Estimates, from a fitted model

Columns: ML-estimated bulk modulus [GPa]; ML-estimated H_V [GPa]
Ti0.85Te0.15Cl0.87O0.1 is 39, 3.16
Ni(ClO3)2 is 28, 2.49